Output of a DFT surrogate for materials that may not exist (not simulated directly):

ML-DFT-r2SCAN run on CaLa3Pd3 (R-3) finished: mean interband ε2 from 800 to 2500 nm = 36.8
ML-DFT-r2SCAN run on Hf8Sc2AsP5O4 (I-4) finished: daylight through a 10 nm film = 39.2 %